ML-r²SCAN+U predicts that BiSiO4 (I41md) has a highest plasma frequency ωp in any direction of 2.85 eV.